At the ML-DFT (r2SCAN) level, trigonal SrGaSiH (space group P3m1) shows an energy separation to the next conduction band of 1.32 eV.
According to ML-DFT (r2SCAN), monoclinic Zn₃Cr₈HgTe₂₁S₇ (space group C2/c) has an energy separation to the next conduction band of 0.02 eV.
At the ML-DFT (r2SCAN) level, NASICON-type RbZr₂(PO₄)₃ shows an energy separation to the next conduction band of 0.00 eV.
According to ML-r2SCAN+rVV10, C7H18Br2N4OMnTe (space group P-1) has an energy separation to the next conduction band of 0.09 eV.
At the ML-DFT (r2SCAN) level, triclinic La₉Sc₃Rh₄O₂₄ (space group P1̄) shows an energy separation to the next conduction band of 0.04 eV.
According to ML-DFT (r2SCAN), monoclinic Sr₂SnO₂Se₂ (space group C2/m) has an energy separation to the next conduction band of 1.65 eV.
At the ML-r2SCAN+rVV10 level, trigonal Cd₂Bi₂Te₅ (space group P3̄m1) shows an energy separation to the next conduction band of 0.25 eV.
According to ML-DFT (r2SCAN), monoclinic AlScO₂S (space group P2₁/m) has an energy separation to the next conduction band of 0.18 eV.
According to ML-r2SCAN+rVV10, PaSbS4 (space group C2/m) has an energy separation to the next conduction band of 0.13 eV.
According to ML-r2SCAN+rVV10, triclinic C₁₄H₇N₄O₁₂Tl (space group P1̄) has an energy separation to the next conduction band of 0.04 eV.
At the ML-r2SCAN+rVV10 level, orthorhombic RaLaSiO₂N₂H (space group Pnma) shows an energy separation to the next conduction band of 0.04 eV.
According to ML-r2SCAN+rVV10, trigonal NbO₂F (space group P3) has an energy separation to the next conduction band of 0.09 eV.
At the ML-r2SCAN+rVV10 level, orthorhombic I₂O₅(SO₄)₂ (space group Pba2) shows an energy separation to the next conduction band of 0.03 eV.
At the ML-DFT (r2SCAN) level, Cs7NaSi8 (space group Pa-3) shows an energy separation to the next conduction band of 0.00 eV.
At the ML-DFT (r2SCAN) level, NaCaRhF6 (space group P-31c) shows an energy separation to the next conduction band of 0.00 eV.
According to ML-r2SCAN+rVV10, trigonal Cs₃(AsF₆)I₂ (space group P3̄m1) has an energy separation to the next conduction band of 1.88 eV.
According to ML-r2SCAN+rVV10, Rb2NaInSb2 (space group Cmce) has an energy separation to the next conduction band of 0.22 eV.
At the ML-DFT (r2SCAN) level, monoclinic Li₂USeSO₂ (space group C2/m) shows an energy separation to the next conduction band of 0.07 eV.
According to ML-DFT (r2SCAN), triclinic BaCa₂Y₃HO₇ (space group P1̄) has an energy separation to the next conduction band of 0.46 eV.
According to ML-r2SCAN+rVV10, monoclinic Si₅H₇FO₄ (space group P2₁/c) has an energy separation to the next conduction band of 0.01 eV.
According to ML-r2SCAN+rVV10, monoclinic C₈H₂₂Te₆N₂Sn (space group P2₁/c) has an energy separation to the next conduction band of 0.04 eV.
According to ML-DFT (r2SCAN), orthorhombic RaLaBiO₄ (space group Imma) has an energy separation to the next conduction band of 0.58 eV.
According to ML-DFT (r2SCAN), Sr3BeO4 (space group C2) has an energy separation to the next conduction band of 1.08 eV.
According to ML-DFT (r2SCAN), monoclinic SrGaSbO₅ (space group C2/c) has an energy separation to the next conduction band of 2.92 eV.